Machine-learning estimates for real and hypothetical materials (not calculations).

Crystal	Space group	Method	Imaginary dielectric function ε2(633 nm)
La2Ag5Cu12	R-3m	ML-r2SCAN meta-GGA	11.5
Zn₇CoSi₂Ru₃	Cm	ML-r2SCAN meta-GGA	19.2